# Properties predicted by machine learning for real and hypothetical materials (not first-principles results)

Ni (111) in contact with MoSi₂ (001)
functional: ML-r2SCAN+rVV10
remark: this method failed a lab check
work of separation (WoS): 4.46 J m-2

TiN (001) in contact with HfSi₂ (101)
functional: ML-r2SCAN+rVV10
remark: this method failed a lab check
work of separation (WoS): 1.61 J m-2

Pb(111) on Pt-ended PtCoO2(0001) (delafossite structure)
functional: ML-r2SCAN+rVV10
remark: this method failed a lab check
work of separation (WoS): 3.52 J m-2

Cu(111) on Mo2C(101) (ζ-Fe2N structure)
functional: ML-r2SCAN+rVV10
remark: this method failed a lab check
work of separation (WoS): 3.29 J m-2

Cu (001) in contact with ZrC (110)
functional: ML-r2SCAN+rVV10
remark: this method failed a lab check
work of separation (WoS): 3.41 J m-2

Ni (001) in contact with PbF₂ (111)
functional: ML-r2SCAN+rVV10
remark: this method failed a lab check
work of separation (WoS): 0.97 J m-2

Ag (111) in contact with BaO (001)
functional: ML-r2SCAN+rVV10
remark: this method failed a lab check
work of separation (WoS): 0.65 J m-2

Ni(111) on LiCl(110) (rock salt structure)
functional: ML-r2SCAN+rVV10
remark: this method failed a lab check
work of separation (WoS): 0.68 J m-2

NiAl(110) on Ta3N5(110) (pseudobrookite structure)
functional: ML-r2SCAN+rVV10
remark: this method failed a lab check
work of separation (WoS): 1.50 J m-2

Pb (111) in contact with HfSi (210)
functional: ML-r2SCAN+rVV10
remark: this method failed a lab check
work of separation (WoS): 1.34 J m-2

Fe (110) in contact with Ta₂C (01−11)
functional: ML-r2SCAN+rVV10
remark: this method failed a lab check
work of separation (WoS): 4.21 J m-2

Tl(0001) on Ta-ended TaB2(0001) (aluminium diboride structure)
functional: ML-r2SCAN+rVV10
remark: this method failed a lab check
work of separation (WoS): 2.37 J m-2

Ti (0001) in contact with rutile-structured TiO₂ (110)
functional: ML-r2SCAN+rVV10
remark: this method failed a lab check
work of separation (WoS): 3.63 J m-2

TiN (001) in contact with Ti-terminated Ti₅Si₃ (10−11)
functional: ML-r2SCAN+rVV10
remark: this method failed a lab check
work of separation (WoS): 2.15 J m-2

Ag (111) in contact with Mo₅Si₃ (101)
functional: ML-r2SCAN+rVV10
remark: this method failed a lab check
work of separation (WoS): 2.48 J m-2

Ag (111) in contact with Ta₂C (0001)
functional: ML-r2SCAN+rVV10
remark: this method failed a lab check
work of separation (WoS): 3.32 J m-2

Bi (0001) in contact with rutile-structured SiO₂ (110)
functional: ML-r2SCAN+rVV10
remark: this method failed a lab check
work of separation (WoS): 0.32 J m-2

Ir (111) in contact with V-terminated SrVO₃ (001)
functional: ML-r2SCAN+rVV10
remark: this method failed a lab check
work of separation (WoS): 1.74 J m-2

Zr (0001) in contact with rutile-structured GeO₂ (110)
functional: ML-r2SCAN+rVV10
remark: this method failed a lab check
work of separation (WoS): 3.79 J m-2

V(110) on YSi(010) (CrB structure)
functional: ML-r2SCAN+rVV10
remark: this method failed a lab check
work of separation (WoS): 2.80 J m-2

Y(0001) on Hf-ended SrHfO3(101) (orthorhombic perovskite structure)
functional: ML-r2SCAN+rVV10
remark: this method failed a lab check
work of separation (WoS): 1.88 J m-2

Rh(111) on Pt2Si(101) (ThH2 structure)
functional: ML-r2SCAN+rVV10
remark: this method failed a lab check
work of separation (WoS): 3.37 J m-2

AgMg (110) in contact with VSi₂ (11−21)
functional: ML-r2SCAN+rVV10
remark: this method failed a lab check
work of separation (WoS): 2.02 J m-2

Be(0001) on O-ended PtCoO2(01−11) (delafossite structure)
functional: ML-r2SCAN+rVV10
remark: this method failed a lab check
work of separation (WoS): 2.98 J m-2

Cr (110) in contact with Ni₂Si (210)
functional: ML-r2SCAN+rVV10
remark: this method failed a lab check
work of separation (WoS): 4.24 J m-2

CoAl(110) on MoN(10−10) (δ-MoN structure)
functional: ML-r2SCAN+rVV10
remark: this method failed a lab check
work of separation (WoS): 2.87 J m-2

Ag (001) in contact with NaTaO₃ (120)
functional: ML-r2SCAN+rVV10
remark: this method failed a lab check
work of separation (WoS): 0.49 J m-2

Ca (111) in contact with PtSi (011)
functional: ML-r2SCAN+rVV10
remark: this method failed a lab check
work of separation (WoS): 2.59 J m-2

Ce (001) in contact with rutile-structured TiO₂ (101)
functional: ML-r2SCAN+rVV10
remark: this method failed a lab check
work of separation (WoS): 2.50 J m-2

Pb (111) in contact with PbO (001)
functional: ML-r2SCAN+rVV10
remark: this method failed a lab check
work of separation (WoS): 0.33 J m-2

CuZn (110) in contact with NaF (001)
functional: ML-r2SCAN+rVV10
remark: this method failed a lab check
work of separation (WoS): 0.32 J m-2

CuAu (101) in contact with α-cristobalite-structured SiO₂ (111)
functional: ML-r2SCAN+rVV10
remark: this method failed a lab check
work of separation (WoS): 0.59 J m-2